Machine-learning estimates, not calculations

4H-SiC in P63mc, Cl on Si's site next to Mg on Si's site
functional: estimated hybrid DFT (HSE06)
binding energy of the complex ((Cl(Si)-Mg(Si))• from Cl(Si)•• + Mg(Si)′, positive = bound): 2.6 eV

wurtzite AlN in P63mc, Be on Al's site next to K on Al's site
functional: ML-predicted hybrid DFT (HSE06)
binding energy of the complex ((Be(Al)-K(Al))•• from Be(Al)× + K(Al)••, positive = bound): 1.3 eV

β-Ga2O3 in C2/m, B on Ga's site next to interstitial O
functional: ML-hybrid DFT (HSE06)
binding energy of the complex ((B(Ga)-O(i))× from B(Ga)× + O(i)×, positive = bound): 0.78 eV

wurtzite gallium mononitride in P6_3mc, pair made of Ga-site Ba and Ga-site Sn
functional: ML-predicted hybrid DFT (HSE06)
binding energy of the complex ((Ba(Ga)-Sn(Ga))•• from Ba(Ga)• + Sn(Ga)•, positive = bound): -0.24 eV

monoclinic HfO2 in P21/c, B on Hf's site next to interstitial Cu
functional: ML-predicted hybrid DFT (HSE06)
binding energy of the complex (neutral defects, positive = bound): 5.68 eV

diamond cubic Si in Fd-3m, Ag on Si's site next to interstitial Cr
functional: surrogate hybrid DFT (HSE06)
binding energy of the complex (Fermi level in the middle of the gap, positive = bound): 1.19 eV

zinc-blende indium monophosphide, pair made of P-site Ga and O at an interstitial site
functional: ML-estimated hybrid DFT (HSE06)
binding energy of the complex (Fermi level at the conduction band minimum, positive = bound): 0.06 eV

zinc-blende ZnSe in F-43m, C on Se's site next to interstitial Cl
functional: ML-estimated hybrid DFT (HSE06)
binding energy of the complex (neutral defects, positive = bound): 1.71 eV

θ-aluminum(III) oxide, pair made of O-site Cl and O-site Si
functional: surrogate hybrid DFT (HSE06)
binding energy of the complex (Fermi level at the valence band maximum, positive = bound): -1.16 eV

alpha-quartz silicon(IV) oxide, pair made of Si-site Lu and Cu at an interstitial site
functional: estimated hybrid DFT (HSE06)
binding energy of the complex (Fermi level at the valence band maximum, positive = bound): 0.47 eV

bixbyite diindium trioxide, pair made of In-site Hf and Co at an interstitial site
functional: ML-predicted hybrid DFT (HSE06)
binding energy of the complex (neutral defects, positive = bound): -0.43 eV

monoclinic zirconium(IV) oxide, pair made of Zr-site Ga and Zr-site In
functional: estimated hybrid DFT (HSE06)
binding energy of the complex ((Ga(Zr)-In(Zr))• from Ga(Zr)• + In(Zr)×, positive = bound): 1.3 eV

cubic scandium sesquioxide in Ia-3, pair made of Sc-site Y and vanadium at an interstitial site
functional: ML-hybrid DFT (HSE06)
binding energy of the complex ((Y(Sc)-vanadium(i))• from Y(Sc)× + vanadium(i)•, positive = bound): 0.23 eV

diamond-cubic Ge in Fd-3m, In on Ge's site next to Zn on Ge's site
functional: ML-estimated hybrid DFT (HSE06)
binding energy of the complex (neutral defects, positive = bound): 0.06 eV

rutile SnO2 in P42/mnm, Re on Sn's site next to Y on Sn's site
functional: surrogate hybrid DFT (HSE06)
binding energy of the complex ((Re(Sn)-Y(Sn))•• from Re(Sn)••• + Y(Sn)′, positive = bound): 1.61 eV

MgO in Fm-3m, Fe on Mg's site next to interstitial H
functional: estimated hybrid DFT (HSE06)
binding energy of the complex ((Fe(Mg)-H(i))•• from Fe(Mg)• + H(i)•, positive = bound): -0.36 eV

cubic Y2O3 in Ia-3, Al on Y's site next to interstitial Ni
functional: ML-predicted hybrid DFT (HSE06)
binding energy of the complex (neutral defects, positive = bound): 0.76 eV

zinc-blende Si0.5Ge0.5 in F-43m, pair made of Ge-site Bi and Ge-site Sn, chemically ordered alloy
functional: surrogate hybrid DFT (HSE06)
binding energy of the complex (Fermi level at the valence band maximum, positive = bound): -0.03 eV

zinc-blende gallium monoarsenide in F-43m, pair made of Ga-site Cu and Ga-site La
functional: estimated hybrid DFT (HSE06)
binding energy of the complex ((Cu(Ga)-La(Ga))× from Cu(Ga)× + La(Ga)×, positive = bound): 0.25 eV

hexagonal La2O3 in P-3m1, F on O's site next to Zr on La's site
functional: estimated hybrid DFT (HSE06)
binding energy of the complex (neutral defects, positive = bound): 0.58 eV